Properties predicted by machine learning (not calculations):

At the ML model of a learned potential level, melt-quenched amorphous 42.2Ta2O5–30.2Sc2O3–27.6SiO2 (mol%) shows a volumetric mass density of 5.49 g/cm3.